Learned estimates of DFT results for possibly hypothetical materials

We ran ML-RPBE on the (01-18) surface of CaLa31 [R-3m] and found that its RPBE ΔE_ads(*N) is -2.5 eV. We ran ML-r2SCAN meta-GGA on a (112) slab of orthorhombic AgAu4 [Immm, no. 71] and found that its ΔE_S* (r2SCAN) is -0.4 eV. We ran ML-RPBE on a (11-20) slab of rhombohedral Al8In15Pd5 [R-3m, no. 166] and found that its RPBE ΔE_ads(*C) is 3.5 eV. We ran ML-RPBE on a (230) slab of orthorhombic AlGe2C2N [Pmn2_1, no. 31] and found that its RPBE ΔE_ads(*H) is -0.9 eV. When a (100) slab of orthorhombic zinc chromite [Pnma, no. 62] is calculated with ML-RPBE, the RPBE ΔE_ads(*N) is 1.6 eV. We ran ML-RPBE on a (12-32) slab of rhombohedral Ag3Al2O4 [R-3m, no. 166] and found that its RPBE ΔE_ads(*H) is -0.6 eV. When a (010) slab of triclinic NdZr15O32 [P1, no. 1] is calculated with an ML model of the study of adsorption in HSE06+D4 (starting from r2SCAN's structures), the adsorption energy E_ads of CO calculated using HSE06 with the D4 dispersion correction is -1.1 eV. When the (104) surface of ZrTiMn2 [P4/mmm] is calculated with an ML model of the study of adsorption in HSE06+D4 (starting from r2SCAN's structures), the H adsorption energy (HSE06+D4) is -1.0 eV. We ran ML-RPBE on the (310) surface of CaYTe2 [Fd-3m] and found that its RPBE ΔE_ads(*C) is 3.7 eV. We ran ML-RPBE on a (023) slab of orthorhombic FePGa [Cmcm, no. 63] and found that its RPBE ΔE_ads(*H) is -0.1 eV. When the (10-11) surface of Ti3Nb2Po4O8 [R3m] is calculated with ML-RPBE, the RPBE ΔE_ads(*O) is -0.2 eV. We ran an ML model of the study of adsorption in HSE06 (starting from r2SCAN's structures) on a (001) slab of tetragonal RuZn [P4/nmm, no. 129] and found that its ΔE_ads(NH3) at the HSE06 level is -0.5 eV.